Surrogate-model predictions

Within surrogate r2SCAN+rVV10, P6222 TaGe2(0001) on P63/mmc MgMoN2(0001) (remark: this method failed a lab check: work of separation) is found to have an ideal work of separation of 2 J/m^2.

Within surrogate r2SCAN+rVV10, the C2/m Nb2Se(001)/P4/mbm Hf3Si2(100) interface is found to have an ideal work of separation of 2 J/m^2.

Within surrogate r2SCAN+rVV10, Pm-3m LaAlO3(110) on P21/c Sr2B2O5(100) is found to have an ideal work of separation of 1.2 J/m^2.

the Fm-3m Ca(100)/I4/mmm Ba3In2O6(001) interface was studied in surrogate r2SCAN+rVV10 (remark: this method failed a lab check: work of separation), where its ideal work of separation equals 1.2 J/m^2.

Within surrogate r2SCAN+rVV10, the Pm-3m PaIr3(111)/Fm-3m Pt(111) interface is found to have an ideal work of separation of 4.7 J/m^2.

P63/mmc Hf(10-11) on Fd-3m LaPt2(110) was studied in surrogate r2SCAN+rVV10, where its ideal work of separation equals 4 J/m^2.

the Cmcm CaAg(111)/C2/m Ga2O3(100) interface was studied in surrogate r2SCAN+rVV10 (remark: this method failed a lab check: work of separation), where its ideal work of separation equals 1.1 J/m^2.

Fm-3m PrH2(111) on Pbcn W2C(101) was studied in surrogate r2SCAN+rVV10, where its ideal work of separation equals 2.9 J/m^2.

Within surrogate r2SCAN+rVV10, the P-3m1 Zr5Te6(10-11)/Cmcm VB(010) interface is found to have an ideal work of separation of 2.3 J/m^2.

Within surrogate r2SCAN+rVV10, the Im-3m Mo(100)/Fm-3m LiF(100) interface (remark: this method failed a lab check: work of separation) is found to have an ideal work of separation of 0.6 J/m^2.

Within surrogate r2SCAN+rVV10, the Fm-3m NiSi2(111)/Fm-3m Rh(100) interface is found to have an ideal work of separation of 4.8 J/m^2.

the pseudobrookite-structured Ta3N5(011)/Sb(0001) interface was studied in surrogate r2SCAN+rVV10 (remark: this method failed its lab check), where its ideal work of separation equals 0.5 J/m^2.